{"compound": "titanium niobium oxide glass (Ti0.86Nb0.14O2.07)", "method": "ML-r²SCAN", "remark": "a learned potential made the glass", "static k value": 31.8}
{"compound": "sodium fluoride (100)/scandium chloride (0001)", "method": "ML-r²SCAN+rVV10 with HSE06 band edges", "VBO (NaF relative to ScCl3) [eV]": 0.43}
{"compound": "Ba3In4", "space_group": "Immm", "system": "(001) surface", "method": "ML-r²SCAN", "WF [eV]": 2.09}
{"compound": "magnesium silicon tantalum titanium oxide glass (Si/(Mg+Si+Ta+Ti) = 0.37, Ta/(Mg+Si+Ta+Ti) = 0.09, Ti/(Mg+Si+Ta+Ti) = 0.05)", "method": "ML-r²SCAN", "remark": "a learned potential made the glass", "estimated electronic band gap taking tail states into account [eV]": 3.60}
{"compound": "Fm-3m CaO(100) on P63/mmc YCuO2(10-10)", "method": "ML-r²SCAN+rVV10 with HSE06 band edges", "VBO (CaO relative to YCuO2) [eV]": -0.72}
{"compound": "Ba8Nb7O20(PO6)(O2)3", "space_group": "P1", "method": "ML-r²SCAN", "ΔH_f [eV/atom]": -2.92}
{"compound": "ScRh3(111) deposited on cubic zirconia(111)", "method": "ML-r²SCAN+rVV10 with HSE06 band edges", "remark": "this method failed a lab check", "φ_Bn [eV]": 1.49}
{"compound": "Se-Zn-As glass (19 at.% Zn and 18 at.% As, balance Se)", "method": "ML-r²SCAN+rVV10", "remark": "a learned potential made the glass", "density [g/cm^3]": 4.53}